Surrogate-model predictions

Pm-3m SrTl(100) on Fm-3m CaF2(110) was studied in ML-estimated r2SCAN+rVV10 (remark: this method failed a lab check: work of separation), where its separation work equals 0.54 J m-2.
cubic LaPt2(111) on bcc Mo(100) was studied in ML-estimated r2SCAN+rVV10, where its separation work equals 3.15 J m-2.
Within ML-estimated r2SCAN+rVV10, rhombohedral GaF3(0001) on palmierite-type Ba3P2O8(0001) is found to have a separation work of 0.49 J m-2.
Within ML-estimated r2SCAN+rVV10, the RuAl(110)/OsB2(110) (ruthenium diboride structure) interface (remark: this method has passed no lab check, and failed one on pairs that react) is found to have an ideal work of separation (W_sep) of 4.34 J m-2.